Estimated by a model fitted to DFT

Q: What does ML-estimated DFT-r2SCAN give for Ba diffusing interstitially in zircon-type HfSiO4 (charge state +2)?
A: The migration barrier is 1.05 eV.

Task: estimate the estimated DFT-r2SCAN result for La diffusing interstitially in zinc-blende BAs (charge state +3).
Answer: migration barrier 2.28 eV

Task: estimate the ML-estimated DFT-r2SCAN result for C diffusing interstitially in α-quartz SiO2 (charge state +4).
Answer: migration barrier 1.56 eV

Q: What does surrogate DFT-r2SCAN give for vanadium migration by the interstitial mechanism in SiC in P63mc (4H, charge -1)?
A: The migration barrier is 2.78 eV.

Q: What does surrogate DFT-r2SCAN give for Ag diffusing interstitially in wurtzite AlN (charge state +2)?
A: The migration barrier is 1.01 eV.

Q: What does estimated DFT-HSE06 give for the N–vacancy pair moving on the O sublattice in β-Ga2O3 (charge state +3)?
A: The migration barrier is 2.04 eV.

Task: estimate the ML-DFT-r2SCAN result for Ni diffusing interstitially in zinc-blende InP (charge state +2).
Answer: migration barrier 0.89 eV

Task: estimate the ML-estimated DFT-HSE06 result for vanadium migration by the interstitial mechanism in Si3N4 in P63/m (β-phase, charge 0).
Answer: migration barrier 0.72 eV